Within ML-r2SCAN+rVV10 with HSE06 band edges, the interface between Pd (111) and K-ended cubic perovskite-structured KMgF3 (001) is found to have a Schottky barrier height for electrons of 5.92 eV.

Within ML-r2SCANh, CdGa4N4S (space group Cm) is found to have an estimated band-gap energy of 2.29 eV.